Learned estimates of DFT results (not first-principles results):

Q: What does ML-r2SCAN and r2SCAN+rVV10 give for orthorhombic ordered Mg$_{0.25}$Hg$_{0.75}$Te [Pmn2$_1$, no. 31]?
A: The electronic part of the relative permittivity (ε$_{el}$) is 9.9.

Task: estimate the ML-r2SCAN and r2SCAN+rVV10 result for orthorhombic SbMnCl [Pnma, no. 62].
Answer: electronic part of the relative permittivity (ε$_{el}$) 9.6

Task: estimate the ML-HSE06 hybrid DFT result for orthorhombic SnIn$_2$O$_5$ [Cmcm, no. 63].
Answer: electronic part of the relative permittivity (ε$_{el}$) 3.67

Task: estimate the ML-r2SCAN and r2SCAN+rVV10 result for tetragonal PtTl$_2$Cl$_4$ [P4/mmm, no. 123].
Answer: electronic part of the relative permittivity (ε$_{el}$) 3.81

Q: What does ML-r2SCAN and r2SCAN+rVV10 give for SrLaSbSe [R3m]?
A: The electronic part of the relative permittivity (ε$_{el}$) is 9.0.

Q: What does ML-HSE06 hybrid DFT give for Ba2BeSb2 [Cmc21]?
A: The electronic part of the relative permittivity (ε$_{el}$) is 9.3.

Task: estimate the ML-r2SCAN and PBEsol+U result for LaGaOSe2 [Pnma].
Answer: electronic part of the relative permittivity (ε$_{el}$) 7.76

Q: What does ML-r2SCAN meta-GGA give for cubic Bi$_3$YO$_6$ [Im$\bar{3}$m, no. 229]?
A: The electronic part of the relative permittivity (ε$_{el}$) is 5.58.

Q: What does ML-r2SCAN+U and HSE06 give for monoclinic Mn$_2$Ba$_3$O$_7$ [C2, no. 5]?
A: The electronic part of the relative permittivity (ε$_{el}$) is 4.73.

Task: estimate the ML-r2SCANh result for orthorhombic Ce$_3$Si$_2$S$_8$Br [P2$_1$2$_1$2$_1$, no. 19].
Answer: electronic part of the relative permittivity (ε$_{el}$) 5.16

Q: What does ML-r2SCAN+U and HSE06 give for LaCr3(SbO3)4 [R32]?
A: The electronic part of the relative permittivity (ε$_{el}$) is 4.89.

Task: estimate the ML-r2SCAN and r2SCAN+rVV10 result for tetragonal HgTl$_2$GeSe$_4$ [I$\bar{4}$2m, no. 121].
Answer: electronic part of the relative permittivity (ε$_{el}$) 9.3